Estimated by a model fitted to DFT

VRh3 (100) on top of copper dialuminide (101) | ML-r²SCAN+rVV10 | ideal work of separation: 4.44 J m-2